Predictions of a model fitted to DFT for possibly hypothetical materials (not calculations)

crystal	symmetry	case	theory	result
Mg₄Mn₆PtAs₆	Im-3m	(321) surface	ML-RPBE	energy of hydrogen adsorption with the revised Perdew–Burke–Ernzerhof (RPBE) functional -0.28 eV
NiMnTa₄O₁₂	Cmmm	(010) surface	ML-BEEF-vdW, on RPBE's structures	H adsorption energy (BEEF-vdW) -0.40 eV
SrMo₂O₆	P4/m	(100) surface	ML-BEEF-vdW, on RPBE's structures	H adsorption energy (BEEF-vdW) -0.15 eV
CoPtGa₂Te₆	P2₁/m	(10-1) surface	ML-DFT (r2SCAN)	O adsorption energy (r2SCAN) 1.38 eV
Zr3B2N	Immm	(100) surface	an ML model of the study of adsorption in HSE06+D4 (starting from r2SCAN's structures)	HSE06+D4 adsorption energy of hydrogen -1.38 eV
La₃Ir	Pnma	(001) surface	an ML model of the study of adsorption in HSE06+D4 (starting from r2SCAN+rVV10's structures)	HSE06+D4 adsorption energy of sulfur -3.69 eV
Zn₃Ge	Pmmn	(001) surface	ML-RPBE	energy of oxygen adsorption with the revised Perdew–Burke–Ernzerhof (RPBE) functional 0.63 eV
Cu₁₉As₂	P-3	(0001) surface	ML-RPBE	ΔE_ads(CO) at the RPBE level -0.47 eV
Mn₅Ga₂Ge	I4/mmm	(114) surface	ML-RPBE	ΔE_ads(OH) at the RPBE level -0.60 eV
NiCu₂P	P4/mmm	(111) surface	an ML model of the study of adsorption in HSE06+D4 (starting from r2SCAN's structures)	HSE06+D4 adsorption energy of oxygen 0.60 eV
BaSr2Zn6Cu3O12	P3m1	(10-10) surface	ML-RPBE	energy of oxygen adsorption with the revised Perdew–Burke–Ernzerhof (RPBE) functional 2.31 eV
Ni₂GaO₄	Fd-3m	(310) surface	an ML model of the study of adsorption in HSE06 (starting from r2SCAN's structures)	ΔE_H* (HSE06) -1.71 eV
HfFe₃P₂	C2/m	(201) surface	an ML model of the study of adsorption in HSE06+D4 (starting from r2SCAN's structures)	HSE06+D4 adsorption energy of hydrogen -1.07 eV
ZnTi₂Ir₃	P-3m1	(11-20) surface	an ML model of the study of adsorption in HSE06+D4 (starting from r2SCAN's structures)	HSE06+D4 adsorption energy of hydrogen -1.10 eV
Ti₃Zr₃Ru₄Hg₃	R3m	(0001) surface	ML-RPBE	energy of hydrogen adsorption with the revised Perdew–Burke–Ernzerhof (RPBE) functional 0.09 eV
Sb3ICl2O3	P42/mcm	(211) surface	an ML model of the study of adsorption in HSE06 (starting from r2SCAN+rVV10's structures)	adsorption energy E_ads of CO calculated with the HSE06 hybrid functional -0.13 eV
Cs2BeMoO4	F-43m	(110) surface	an ML model of the study of adsorption in HSE06+D4 (starting from r2SCAN's structures)	adsorption energy E_ads of OH calculated using HSE06 with the D4 dispersion correction -1.21 eV
CeSc₆V₂Ge₃O₂₀	Pnnm	(110) surface	an ML model of the study of adsorption in HSE06 (starting from r2SCAN's structures)	ΔE_H* (HSE06) -0.65 eV
CaRh₂Al₂	P4/nmm	(103) surface	ML-DFT (r2SCAN)	O adsorption energy (r2SCAN) -1.74 eV
NiFeTe₃	P-6c2	(10-10) surface	ML-RPBE	ΔE_ads(CO) at the RPBE level -0.51 eV
La₂Ni₂Ir	C2/m	(11-1) surface	ML-RPBE	energy of oxygen adsorption with the revised Perdew–Burke–Ernzerhof (RPBE) functional -1.76 eV
Hf2Mn6Ni3Au14	Imm2	(100) surface	ML-DFT (r2SCAN)	C adsorption energy (r2SCAN) 3.00 eV
CoRh₂Ga₈	C2/m	(20-1) surface	an ML model of the study of adsorption in HSE06+D4 (starting from r2SCAN's structures)	HSE06+D4 adsorption energy of hydrogen -0.31 eV
Ca6HfGa2Ir3Rh10	I-4	(120) surface	ML-RPBE	energy of oxygen adsorption with the revised Perdew–Burke–Ernzerhof (RPBE) functional -0.96 eV